Machine-learning estimates, not calculations

1. Nb2GaC(0001)/hexagonal CdSe(10-10): ML-r²SCAN+rVV10 (remark: this method failed a lab check: work of separation) work of separation 2.2 J/m²
2. Immm V3B4(001) on P-3m1 MgI2(0001): ML-r²SCAN+rVV10 (remark: this method failed a lab check: work of separation) work of separation 0.5 J/m²
3. MgAu(100)/LaNbO4(110): ML-r²SCAN+rVV10 (remark: this method failed a lab check: work of separation) work of separation 1 J/m²
4. Mo3Si(100)/Ti(0001): ML-r²SCAN+rVV10 work of separation 5 J/m²
5. InS(010)/Ag2BaSnS4(010): ML-r²SCAN+rVV10 work of separation 0.5 J/m²
6. AlTi4N3(0001)/CoSi2(110): ML-r²SCAN+rVV10 work of separation 4.9 J/m²
7. Ir(110)/KH(110): ML-r²SCAN+rVV10 (remark: this method failed a lab check: work of separation) work of separation 2 J/m²
8. I4/mmm SrGa4(112) on Fd-3m LaRh2(100): ML-r²SCAN+rVV10 work of separation 2.6 J/m²
9. ZrSi2(021)/cubic GeTe(111): ML-r²SCAN+rVV10 (remark: this method failed a lab check: work of separation) work of separation 0.9 J/m²
10. Os(0001) on TaB(101) (CrB structure): ML-r²SCAN+rVV10 (remark: this method has passed no lab check, and failed one on pairs that react) work of separation 5.2 J/m²
11. R-3c GaF3(01-12) on Pcca BiGaO3(010): ML-r²SCAN+rVV10 work of separation 0.4 J/m²
12. ZrRh3(100)/Cs2O(10-14): ML-r²SCAN+rVV10 (remark: this method failed a lab check: work of separation) work of separation 1.1 J/m²
13. Li2PdO2(001)/PbI2(0001): ML-r²SCAN+rVV10 work of separation 0.2 J/m²
14. SrPd5(10-10)/MgV2O6(10-1): ML-r²SCAN+rVV10 (remark: this method failed a lab check: work of separation) work of separation 1.3 J/m²
15. Cr(100)/Ac2O3(01-11): ML-r²SCAN+rVV10 (remark: this method failed a lab check: work of separation) work of separation 1 J/m²
16. Zn(0001) on LaAlO3(10−10): ML-r²SCAN+rVV10 (remark: this method failed a lab check: a work of adhesion's change between two substrates) work of separation 0.7 J/m²
17. In(001)/GaSb(100): ML-r²SCAN+rVV10 (remark: this method failed a lab check: work of separation) work of separation 1 J/m²
18. AlN(10-10)/trigonal Pr2O3(0001): ML-r²SCAN+rVV10 work of separation 2 J/m²
19. Fd-3m LaRu2(111) on Fm-3m K2O(111): ML-r²SCAN+rVV10 (remark: this method failed a lab check: work of separation) work of separation 1.1 J/m²
20. ZrN(100)/Mo(110): ML-r²SCAN+rVV10 work of separation 3.4 J/m²
21. Mn2Au(103)/Ca4Sb2O(001): ML-r²SCAN+rVV10 (remark: this method failed a lab check: work of separation) work of separation 1 J/m²
22. SrHg(100)/Pt2Si3(10-10): ML-r²SCAN+rVV10 work of separation 2.2 J/m²
23. VH2(111)/KBr(110): ML-r²SCAN+rVV10 (remark: this method failed a lab check: work of separation) work of separation 0.3 J/m²
24. Ta6S(001)/Mo5Ge3(101): ML-r²SCAN+rVV10 work of separation 5 J/m²